Estimates, from a fitted model

Columns: ML-estimated volume per atom [Å³ per atom]; ML-estimated shear modulus G [GPa]; ML-estimated modulus of compression [GPa]
H8N2NiO5P2Zn | 9.04 22.5 41.3
Ba3Ga4H12P6S30 | 20.6 12.4 20.3
TbMn0.8Nd0.2O3 | 12.09 72 169
Nd2B5 | 13.17 95 135
Al3Co6H42NaO38S2 [R-3, #148] | 8.51 22.3 43.6
B5GdIO11 | 13.28 35.1 66
Fe2O13Te5 | 14.26 28.6 55
CsAsPbO4 | 19.43 15.6 28.0
MnO7PbTe2 | 13.40 47.5 86
Ba2CCl2O3 | 20.0 16.9 40.2
As2Bi9FO18 | 15.51 29.3 68
BiMgPd2 | 17.56 23.8 98
AlB6Ba6O18Sc | 13.20 44.8 92
Cu5C3SN3O4 | 13.46 16.1 38.8
HoS3 | 20.7 30.9 57
B4Sn7 | 18.54 37.4 76
Au2Na2S4Sn | 24.2 8.8 22.2
IrO6SrTe | 13.98 40.4 96
K2ZnW2O8 | 17.06 17.9 37.2
C2Cs4H2S7 | 28.4 5.1 12.5
AlH6C2SeBr3 [Pbcm] | 17.23 4.64 8.8
FeMg2O8P2 | 12.13 42.2 80
Au9La2P7Zn3 | 18.85 34.7 101
IrLiO6Y2 | 11.40 53 132
Te2Pd3W | 19.46 20.8 66
Mn4Nb2O33Pb5Re6 | 13.91 30.9 66
C6H6O2NMoF | 10.50 8.6 16.4
CaCoCrGaO7 | 12.86 35.1 69
AsC3F5K [P21/c, #14] | 15.43 5.4 10.9
As2CaO9P2 | 13.34 31.4 45.4
B5CoGdO10 | 9.02 92 179
RuSc2Sn | 19.12 47.2 105